Estimated by a model fitted to DFT

| crystal | theory | remark | interface separation energy [J/m²] |
|---|---|---|---|
| Y2BiO2(001) (I4/mmm) with a Ru(0001) (P63/mmc) overlayer | estimated r2SCAN+rVV10 | - | 3.14 |
| Ba4As2O(001) (I4/mmm) with a Rb2TeCl6(100) (Fm-3m) overlayer | estimated r2SCAN+rVV10 | - | 0.31 |
| HfTe5(010) (Cmcm) with a NbSi2(0001) (P6222) overlayer | estimated r2SCAN+rVV10 | - | 0.96 |
| MgF2(110) (P42/mnm) with a Nb5B6(010) (Cmmm) overlayer | estimated r2SCAN+rVV10 | this method failed a lab check: work of separation | 0.96 |